Estimates, from a fitted model

Columns: ML-estimated thermal conductivity [W m⁻¹ K⁻¹]; ML-estimated atomic volume [Å³ per atom]
cesium indium gallium telluride (Cs2InGaTe4), 0.63, 40.3
I-42m NaTl3Se4, 0.410, 27.5
Ag3GeBi7, 9.0, 27.1
SrZn2B2As3P, 2.68, 19.59
Ca4Pr0.2Gd0.8B3O10, 2.04, 12.58
sodium thallium telluride (NaTlTe2), 0.70, 32.1
BeAl1.982As0.018O4, 29.3, 8.15
cubic Ge3In (Im-3), 21.8, 21.0
WSmIO4, 1.88, 18.40
Dy2BaGeS6, 0.98, 23.5
silver selenide (AgSe), 2.35, 22.7
tetragonal NiGe3P4 (I-42m), 8.3, 18.67
C0.98N0.02, 457, 7.32
Re2C6SO6, 4.82, 17.00
KB(HO)4, 1.43, 9.70
yttrium gadolinium vanadium oxide (Y0.01Gd0.99VO4), 8.3, 13.72
Mn3Cr3As8, 2.41, 16.48
Ba3EuScSe6O18, 1.51, 16.21
MnK6Ge6Se16, 0.89, 29.2
erbium cobalt selenide (Er6CoSe2), 1.40, 23.9
silver indium scandium oxide (AgIn0.2Sc4.8O8), 4.69, 12.42
AgAlSr2O3F5, 1.85, 13.59
Si0.9987Al0.0013S2, 8.3, 24.6
SiNi2Ge6P10, 5.6, 18.56
SmPSe4, 1.38, 26.8
zinc beryllium selenide (Zn0.8Be0.2Se), 5.0, 21.4
MnKH4Br3O2, 0.87, 18.03
WAs2O7, 2.68, 13.90
RbZnAs, 3.17, 28.3
BaCa2P2O8, 2.47, 12.65
CrBr3O9, 1.77, 15.60
barium tin germanide (Ba8Sn3Ge), 0.498, 42.2